# Estimates from a network trained on simulations for known or invented materials

With ML-r2SCAN+rVV10 shifted to the HSE06 gap, we obtain for EuGeBr₄ [No. 5] a n(0) of 2.0.